Estimated by a model fitted to DFT

{"formula": "PrHg (111) [Pm-3m] on top of Ru5Si3 (100) [Pbam]", "xc": "surrogate r²SCAN+rVV10", "interface separation energy [J m⁻²]": 3.5}
{"formula": "CuAl2 (101) [I4/mcm] on top of Ag2ZnSnS4 (110) [I-42m]", "xc": "surrogate r²SCAN+rVV10", "remark": "this method failed a lab check: work of separation", "interface separation energy [J m⁻²]": 1.4}
{"formula": "Co (100) [Fm-3m] on top of NaMgF3 (101) [Pnma]", "xc": "surrogate r²SCAN+rVV10", "remark": "this method failed a lab check: work of separation", "interface separation energy [J m⁻²]": 0.5}
{"formula": "Pt3Si (11-1) [C2/m] on top of ScPt3 (100) [Pm-3m]", "xc": "surrogate r²SCAN+rVV10", "interface separation energy [J m⁻²]": 3.9}
{"formula": "I4/mmm Ba2ZnN2(001) on Pnma CaSc2O4(001)", "xc": "surrogate r²SCAN+rVV10", "interface separation energy [J m⁻²]": 1.02}
{"formula": "WN (10-10) [P-6m2] on top of BeS (110) [F-43m]", "xc": "surrogate r²SCAN+rVV10", "remark": "this method failed a lab check: work of separation", "interface separation energy [J m⁻²]": 0.36}
{"formula": "Co (0001) on spinel-structured MgAl2O4 (001)", "xc": "surrogate r²SCAN+rVV10", "remark": "this method failed a lab check: a work of adhesion's change between two substrates", "work of interfacial separation per unit area [J m⁻²]": 0.99}
{"formula": "P4/mmm FeNi(001) on I41/a SrZnF4(001)", "xc": "surrogate r²SCAN+rVV10", "remark": "this method failed a lab check: work of separation", "interface separation energy [J m⁻²]": 1.17}
{"formula": "VN (100) [Fm-3m] on top of PtSn (10-10) [P63/mmc]", "xc": "surrogate r²SCAN+rVV10", "interface separation energy [J m⁻²]": 1.04}
{"formula": "NbP (001) [I41md] on top of CoF2 (110) [P42/mnm]", "xc": "surrogate r²SCAN+rVV10", "remark": "this method failed a lab check: work of separation", "interface separation energy [J m⁻²]": 2.1}
{"formula": "La (111) on γ-LiAlO2-structured LiAlO2 (100)", "xc": "surrogate r²SCAN+rVV10", "remark": "this method failed a lab check: a work of adhesion's change between two substrates", "work of interfacial separation per unit area [J m⁻²]": 0.52}
{"formula": "LaMg2 (100) [Fd-3m] on top of HoMg (100) [Pm-3m]", "xc": "surrogate r²SCAN+rVV10", "interface separation energy [J m⁻²]": 1.89}
{"formula": "MoS2 (0001) [R3m] on top of AlF3 (11-20) [R-3c]", "xc": "surrogate r²SCAN+rVV10", "interface separation energy [J m⁻²]": 0.23}
{"formula": "P63/mmc Tb(10-11) on Fm-3m TaN(100)", "xc": "surrogate r²SCAN+rVV10", "interface separation energy [J m⁻²]": 2.83}
{"formula": "BaNbO3 (111) [Pm-3m] on top of Ni3Se2 (10-11) [R32]", "xc": "surrogate r²SCAN+rVV10", "interface separation energy [J m⁻²]": 2.27}
{"formula": "CuTe (001) [Pmmn] on top of SrF2 (110) [Fm-3m]", "xc": "surrogate r²SCAN+rVV10", "remark": "this method failed a lab check: work of separation", "interface separation energy [J m⁻²]": 0.24}
{"formula": "SrMg (110) [Pm-3m] on top of CoGa3 (001) [P42/mnm]", "xc": "surrogate r²SCAN+rVV10", "interface separation energy [J m⁻²]": 2.1}
{"formula": "LaGa2 (0001) [P6/mmm] on top of NdGa2 (10-11) [P6/mmm]", "xc": "surrogate r²SCAN+rVV10", "interface separation energy [J m⁻²]": 2.27}
{"formula": "FeSi2 (110) [Cmce] on top of Cu2CdGeS4 (010) [Pmn21]", "xc": "surrogate r²SCAN+rVV10", "interface separation energy [J m⁻²]": 1.25}
{"formula": "Ni3N (0001) [P6322] on top of CaI2 (0001) [P-3m1]", "xc": "surrogate r²SCAN+rVV10", "remark": "this method failed a lab check: work of separation", "interface separation energy [J m⁻²]": 0.41}
{"formula": "NbN (10-11) [P-6m2] on top of YMg (110) [Pm-3m]", "xc": "surrogate r²SCAN+rVV10", "interface separation energy [J m⁻²]": 2.78}
{"formula": "Ni (111) [Fm-3m] on top of Pb (110) [Fm-3m]", "xc": "surrogate r²SCAN+rVV10", "interface separation energy [J m⁻²]": 2.3}
{"formula": "Pd (001) on Ti-terminated orthorhombic perovskite-structured CaTiO3 (010)", "xc": "surrogate r²SCAN+rVV10", "remark": "this method failed a lab check: a work of adhesion's change between two substrates", "work of interfacial separation per unit area [J m⁻²]": 1.45}
{"formula": "CaSO4 (010) [Cmcm] on top of Na4OI2 (001) [I4/mmm]", "xc": "surrogate r²SCAN+rVV10", "interface separation energy [J m⁻²]": 0.21}